Formula  Symmetry  Case  Functional  Remark  Acceptor ionization energy (0/-) [eV]
Dy2O3  Ia-3  Al on Dy's site  ML-r2SCAN with HSE06 band edges  further charges may be stable; 4f levels left out  5.24